Predictions of a model fitted to DFT.

ML-DFT-r2SCAN run on HfIrIn2 [Cmmm, #65] finished: interband imaginary permittivity ε″ at 3 eV = 15.6